Calculated results with some random noise added

When Sr on Hf's site next to Ta on Hf's site in HfO2 in Pca21 is calculated with approximate HSE06 (remark: the host may rearrange around Sr_Hf–Ta_Hf(+2); the host may rearrange around Sr_Hf–Ta_Hf(+1)), the +2/+1 level relative to the VBM is 1.26 eV.
When a complex of a V_Ga vacancy and a F_i interstitial in wurtzite GaN in P63mc is calculated with approximate HSE06 (remark: v_Ga–F_i(0) can rearrange into a lower defect; v_Ga–F_i can rearrange into a lower defect), the transition level above valence band (+1/0) is 0.73 eV.